Formula, Method, Remark, Effective work function [eV]
Ba3Y/a-Al2O3 interface, ML-DFT (r2SCAN), a learned potential made the glass; this method failed a lab check, 3.27
crystalline TcW/a-HfSiO4 interface, ML-DFT (r2SCAN), a learned potential made the glass; this method failed a lab check, 4.44
Ta3Cu/a-Al2O3 interface, ML-DFT (r2SCAN), a learned potential made the glass; this method failed a lab check, 3.92
crystalline IrMg/a-HfO2 interface, ML-DFT (r2SCAN), a learned potential made the glass; this method failed a lab check, 4.06
"Re3Zr/a-ZrO2 interface, interfacial oxygen 4.5 nm⁻²", ML-DFT (r2SCAN), a learned potential made the glass; this method failed a lab check, 4.00
NiCd on amorphous SiO2, ML-DFT (r2SCAN), a learned potential made the glass; this method failed a lab check, 3.79
HfSn/a-HfO2 interface, ML-DFT (r2SCAN), a learned potential made the glass; this method failed a lab check, 3.62
"crystalline Ca3IrN4/a-Al2O3 interface, interfacial oxygen 2 nm⁻²", ML-DFT (r2SCAN), a learned potential made the glass; this method failed a lab check, 3.86
Tl/a-Al2O3 interface, ML-DFT (r2SCAN), a learned potential made the glass; this method failed a lab check, 3.74
"Hf3Ru/a-ZrO2 interface, interfacial oxygen 7 nm⁻²", ML-DFT (r2SCAN), a learned potential made the glass; this method failed a lab check, 3.55
Ir3Sr/a-Al2O3 interface, ML-DFT (r2SCAN), a learned potential made the glass; this method failed a lab check, 3.50
"Al3Ni/a-Al2O3 interface, interfacial oxygen 2 nm⁻²", ML-DFT (r2SCAN), a learned potential made the glass; this method failed a lab check, 3.65